Machine-learning estimates, not calculations

## sphalerite ZnSe, first-neighbour pair formed by an extra O atom between lattice sites and the As-on-Se substitution
ML-predicted HSE06 results
charge-neutral pair binding energy: 0.52 eV

## θ-Al2O3, Be_Al-Mg_Al complex
ML-HSE06 results
neutral binding energy: 0.62 eV

## zinc-blende InP (F-43m), B_In substitutional defect immediately neighbouring an interstitial Fe atom
ML-HSE06 results
binding energy for E_F pinned at the valence band's top: 0.43 eV

## silicon, Ni atom at an interstitial site beside a C interstitial
surrogate HSE06 results
charge-neutral pair binding energy: 0.88 eV

## 2H-AlN, Nb-on-Al substitution and B substituting for Al on neighbouring sites
surrogate HSE06 results
binding energy (attraction positive) for B_Al(0) + Nb_Al(-2) → B_Al–Nb_Al(-2): 0.68 eV

## monoclinic Ga2O3, interstitial Ga atom with the Cu interstitial as its nearest neighbour
ML-estimated HSE06 results
defect-pair binding energy for Cu_i(+1) + Ga_i(+3) → Cu_i–Ga_i(+4): -0.7 eV

## HfZrO4 (Pc), substitutional Mg on the Zr sublattice paired with P in place of one Zr atom, an ordered alloy
surrogate HSE06 results
charge-conserving binding energy for Mg_Zr(0) + P_Zr(+1) → Mg_Zr–P_Zr(+1): 1.12 eV

## wurtzite GaN (P63mc), one H atom in an interstitial position paired with substitutional Mg on the Ga site at nearest-neighbour distance
surrogate HSE06 results
neutral complex dissociation energy: 4.18 eV

## zinc-blende GaSb, Ga occupying one Sb site directly beside Zr on the Ga sublattice
estimated HSE06 results
pair binding energy for a Fermi level at the conduction band's bottom: 0.77 eV

## monoclinic ZrO2, complex of substitutional fluorine on the oxygen sublattice and molybdenum replacing a zirconium atom
ML-HSE06 results
binding energy (positive if they attract) (between neutral defects): 0.88 eV

## β-Si3N4, Ga_Si substitutional defect adjacent to Zr on the Si sublattice
estimated HSE06 results
pair binding energy (Ga_Si(-1) + Zr_Si(-2) → Ga_Si–Zr_Si(-3)): -0.98 eV

## zincite (ZnO), Fe_Zn substitution next to Sc in place of one Zn atom
estimated HSE06 results
binding energy (positive if they attract) (Fe_Zn(0) + Sc_Zn(+1) → Fe_Zn–Sc_Zn(+1)): 0.12 eV

## bulk 2H-MoS2, Ti on the Mo sublattice adjacent to Na at an interstitial site
surrogate HSE06 results
binding energy (positive if they attract) (Ti_Mo(-1) + Na_i(+1) → Ti_Mo–Na_i(0)): 0.5 eV

## wurtzite BeO, sodium interstitial beside calcium in place of one beryllium atom
ML-predicted HSE06 results
binding energy (positive if they attract) (Ca_Be(0) + Na_i(-1) → Ca_Be–Na_i(-1)): 1.37 eV

## polar orthorhombic HfO2, W_Hf-W_Hf complex
estimated HSE06 results
reaction energy gain for W_Hf(-3) + W_Hf(-1) → W_Hf–W_Hf(-4): 0.34 eV

## CuAu-I ordered InGaAs2 (P-4m2), Hf_Ga-N_As pair, an ordered alloy
ML-predicted HSE06 results
pair binding energy at total charge -1: 0.34 eV

## ZrSiO4 (I41/amd), Hf on Si's site next to Ta on Si's site
ML-predicted HSE06 results
binding energy with the Fermi level at the valence band's top: -0.03 eV

## cubic diamond (C), one P atom in place of a host C atom and one Na atom in an interstitial position side by side
ML-HSE06 results
binding energy (positive if they attract) (Fermi level at the valence band's top): -1.38 eV

## hexagonal La2O3, Ag-on-La substitution and substitutional P on the La site on neighbouring sites
surrogate HSE06 results
binding energy (positive if they attract) (Ag_La(-1) + P_La(+2) → Ag_La–P_La(+1)): 0.77 eV

## zinc-blende CdTe, nearest-neighbor pair of Na at a Cd site and F replacing a Te atom
ML-HSE06 results
binding energy of the complex formed via F_Te(+1) + Na_Cd(-1) → F_Te–Na_Cd(0): 1.04 eV

## rhombohedral LaAlO3 (R-3c), Y at an Al site paired with a H interstitial
estimated HSE06 results
binding energy with the Fermi level at the conduction band's bottom: 0.37 eV

## 3C-GaP, single O interstitial as a nearest neighbour of one Mg atom in place of a host Ga atom
surrogate HSE06 results
binding energy of the -1 complex: 0.29 eV

## zinc-blende ZnTe, V_Zn-V_Zn complex
estimated HSE06 results
equilibrium binding energy at the conduction band's bottom: -1.44 eV

## cassiterite (SnO2), 1NN complex of Ca substituting for Sn with substitutional Zr on the Sn site
estimated HSE06 results
energy gain upon Ca_Sn(+1) + Zr_Sn(0) → Ca_Sn–Zr_Sn(+1): 0.66 eV

## zinc-blende GaAs, nearest-neighbour pair of Cu on the Ga sublattice and F at an interstitial site
ML-predicted HSE06 results
neutral-state association energy: 0.73 eV

## SiGe, ordered as zinc blende (the real alloy is random), nearest-neighbor pair of a missing Ge atom and substitutional Ag on the Ge sublattice
ML-HSE06 results
binding energy of the pair in charge state 0: 1.53 eV

## zinc-blende AlAs, B at a site normally held by Al immediately neighbouring Zr substituting for Al
surrogate HSE06 results
neutral binding energy: 0.18 eV

## α-quartz SiO2, Ag on the Si site paired with a Na_i interstitial
ML-estimated HSE06 results
binding energy (positive if they attract) (Ag_Si(-3) + Na_i(+1) → Ag_Si–Na_i(-2)): 3.15 eV

## crystalline InGaZnO4, with Ga and Zn ordered in rows, interstitial oxygen beside antimony in place of one zinc atom
ML-estimated HSE06 results
binding energy (positive if they attract) (Fermi level at mid-gap): 0.44 eV

## quartz-type GeO2, O monovacancy in the first coordination shell of Sr occupying one Ge site
ML-estimated HSE06 results
binding energy (positive if they attract) (between neutral defects): 4.59 eV

## cuprite Cu2O, F interstitial and one Lu atom in place of a host Cu atom on neighbouring sites
ML-estimated HSE06 results
binding energy (positive if they attract) (between neutral defects): 2.43 eV